Surrogate-model predictions

According to ML-predicted HSE06, an interstitial Cu atom adjacent to an interstitial Cl atom in silicon has a fixed-charge binding energy for Cl_i(+1) + Cu_i(0) → Cl_i–Cu_i(+1) of 0.51 eV.
According to ML-estimated HSE06, Hf on Zr's site next to La on Zr's site in Hf0.5Zr0.5O2 in hafnia's polar orthorhombic form, with Hf and Zr in alternate (001) planes has a binding energy of the -3 complex of -0.04 eV.
According to ML-estimated r2SCAN, diffusing Pt interstitials [+4] in monoclinic ZrO2 has a kinetic barrier to long-range diffusion of 3.47 eV.
According to ML-estimated HSE06, diffusing C interstitials carrying total charge +2 in β-Ga2O3 has a migration barrier of 1.31 eV.
At the surrogate HSE06 level, a nearest-neighbor pair of calcium on the indium site and beryllium at an indium site in bixbyite In2O3 (Ia-3) shows a neutral binding energy of 1.34 eV.
At the ML-predicted HSE06 level, Sb substituting for C beside C on the Si site in 4H-SiC shows a binding energy (positive if they attract) (C_Si(0) + Sb_C(+1) + e⁻ → C_Si–Sb_C(0)) of 1.78 eV.
At the surrogate HSE06 level, Ag occupying one Ga site paired with Al at a site normally held by Ga at nearest-neighbour distance in wurtzite GaN shows a pair binding energy for a Fermi level at the valence band's top of 0.03 eV.
According to estimated HSE06, Te on the O site paired with a O vacancy, q = +2 in TiO2 (P42/mnm) (rutile) has an activation energy for migration of 2.09 eV.